crystal & space group & system & functional & remark & result \\
\hline
CdBeSe₂ & Pmc2₁, orthorhombic & Se diffusing interstitially, path: the easiest & ML-HSE06 on a learned potential's paths & - & migration energy 0.4 eV \\
Ba₄Sr₃In₂Ge₅O₂₀ & Imma, orthorhombic & - & ML-r2SCAN meta-GGA & without LO-TO splitting & highest phonon wavenumber at q = 0 (without LO–TO splitting) 827 cm-1 \\
V₃Pt/ZnTe(001) Schottky contact & - & - & ML-r2SCAN meta-GGA & - & interface energy per unit area 1.4 J m⁻² \\
junction between In₀.₂₅Al₀.₀₆₂₅Ga₀.₆₈₇₅Sb and In₀.₁₂₅Al₀.₈₁₂₅Ga₀.₀₆₂₅As₀.₄₃₇₅Sb₀.₅₆₂₅, coherently strained to (001)-oriented In₀.₇₅Al₀.₂₅As & - & - & ML-HSE06+SOC & this method failed a lab check & Ec(In₀.₁₂₅Al₀.₈₁₂₅Ga₀.₀₆₂₅As₀.₄₃₇₅Sb₀.₅₆₂₅) - Ec(In₀.₂₅Al₀.₀₆₂₅Ga₀.₆₈₇₅Sb) 0.2 eV \\